Crystal	Symmetry	Case	Method	Remark	Result
La3Sc6Zn3Ir	P-62m	-	ML-DFT (r2SCAN)	-	net magnetization 0.035 T
Ag$_6$GeO$_4$(SO$_4$)	#141	-	ML-DFT (r2SCAN)	-	phonon contribution to the Helmholtz free energy (T = 100 K) 55.2 meV per atom
FrAsS3	Immm	Mg on As's site, in the growth that favours it most	ML-r2SCAN+rVV10 with HSE06 band edges	further charges may be stable	charge-state 0 formation energy (E$_F$ at the VB maximum) 1.67 eV
Sc3Ag3HfTe8	R-3m	-	ML-r2SCAN+rVV10 shifted to the HSE06 gap	-	double refraction for 589 nm light 0.58
Sr$_4$Ru$_2$O$_9$	#150	-	ML-r2SCAN shifted to the HSE06 gap	-	ordinary refractive index at 589 nm 2.26
Pd$_7$GaSb$_2$P$_2$	#139	-	ML-DFT (r2SCAN)	-	Fermi-level density of states 0.303 per eV per atom
Ba$_2$MnF$_6$	#139	-	ML-r2SCAN+U	-	v$_t$ 2.28 km/s
ScZr3N4	Pm-3m	-	ML-DFT (r2SCAN)	-	phonon contribution to the Helmholtz free energy (T = 298 K) 41 meV per atom
Na$_2$KMg(CN)$_6$	#14	-	ML-DFT (r2SCAN)	-	phonon contribution to the Helmholtz free energy (T = 298 K) 55 meV per atom
ScZr2Ni9	R-3m	-	ML-DFT (r2SCAN)	-	universal anisotropy factor A$_U$ 0.248
Na3UF7	P1	-	ML-r2SCAN+U	-	spacing between the uppermost valence band and the next one of like spin 0.014 eV
Sr$_6$(InP$_4$O$_{16}$)(PO$_4$)	#120	-	ML-r2SCAN with spin–orbit coupling	-	band gap E$_g$ including spin-orbit coupling (r2SCAN) 4.65 eV
Mo$_5$Mn$_5$Si$_6$	#38	-	ML-DFT (r2SCAN)	-	second-order elastic constant C$_{66}$ 125.5 GPa
Ge$_{18}$H$_{10}$S$_4$O$_4$Zn	#2	(01$\bar{1}$) surface plane, from the bulk band edges	ML-r2SCAN+rVV10	-	EA 3.58 eV
Ta$_3$O$_7$F	#8	-	ML-DFT (r2SCAN)	-	highest polar LO phonon frequency 977 cm^-1
MnBe$_2$GeF$_9$	#42	-	ML-r2SCAN+U	-	rate of change of the band gap with pressure -33 meV/GPa